Machine-learning estimates, not calculations

formula	system	functional	Fermi-level-dependent binding energy at the host's own trapped hole's level [eV]
polar orthorhombic HfO2	complex of Lu on the Hf site and a missing O atom	surrogate HSE06	0.36